Surrogate-model predictions

| crystal | method | remark | work of separation [J/m²] |
|---|---|---|---|
| hexagonal MoS2 (0001) on a tetragonal CuInS2 (101) substrate | ML-predicted r²SCAN+rVV10 | - | 0.3 |
| orthorhombic Nb5B6 (010) on a tetragonal Ni3P (110) substrate | ML-predicted r²SCAN+rVV10 | - | 4.1 |
| I4/mmm Cs2HgO2(001) on Fm-3m NaI(100) | ML-predicted r²SCAN+rVV10 | - | 0.2 |
| cubic Mo3Si (100) on a cubic NiMnSb (111) substrate | ML-predicted r²SCAN+rVV10 | - | 3.7 |
| oP10-CrB4 (101) on a B1 LiF (100) substrate | ML-predicted r²SCAN+rVV10 | this method failed a lab check: work of separation | 0.5 |
| hexagonal BaAgSb (10-10) on a SnSe (100) (Pnma) substrate | ML-predicted r²SCAN+rVV10 | - | 0.7 |
| orthorhombic PtSi (101) on an orthorhombic YGe (001) substrate | ML-predicted r²SCAN+rVV10 | - | 2.2 |
| Cr(110) on SrMoO4(001) (scheelite structure) | ML-predicted r²SCAN+rVV10 | this method failed a lab check: a work of adhesion's change between two substrates | 1.5 |
| tetragonal Cu2CdSiTe4 (001) on a chalcopyrite CuInTe2 (001) substrate | ML-predicted r²SCAN+rVV10 | - | 0.6 |
| tetragonal WB (001) on a cubic TaC (100) substrate | ML-predicted r²SCAN+rVV10 | - | 3.9 |
| hexagonal LiPd (10-10) on a rhombohedral RbLuSe2 (10-14) substrate | ML-predicted r²SCAN+rVV10 | this method failed a lab check: work of separation | 1.2 |
| tetragonal Mn2Au (103) on a L12 ScRh3 (110) substrate | ML-predicted r²SCAN+rVV10 | - | 3.7 |